Crystal & Space group & Theory & Work function [eV] \\
\hline
orthorhombic HfCo2SiC(010) surface & Cmcm, orthorhombic & ML-r2SCAN & 4.62 \\